Output of a DFT surrogate for known or invented materials (not first-principles results):

Calculations on hexagonal Zr3Al3C5(0001)/orthorhombic CaSnO3(010) with ML-r2SCAN+rVV10 with HSE06 band edges (remark: this method failed a lab check) yield an n-type Schottky barrier of 0.26 eV.